These calculated values have been blurred a little, so none is exact

With approximate HSE06, we obtain for C on O's site next to C on O's site in monoclinic HfO2 (space group P21/c) (remark: a level of C_O–C_O may be missing) an association energy for C_O(-1) + C_O(-1) → C_O–C_O(-2) of 2.65 eV.
With approximate HSE06, we obtain for the first-neighbour pair formed by substitutional S on the O site and substitutional N on the O site in beta-Ga2O3 (remark: N_O–S_O(+5) may not be converged; the host may rearrange around N_O–S_O(+5); S_O(+4) may not be converged; the host may rearrange around S_O(+4)) a binding energy for N_O(+1) + S_O(+4) → N_O–S_O(+5) of 0.42 eV.